Predictions of a model fitted to DFT for possibly hypothetical materials

When LaMgIn2Ga2 (P-3m1) is calculated with ML-r2SCAN, the visible light transmission (VLT) through a 10 nm film is 17.9 %.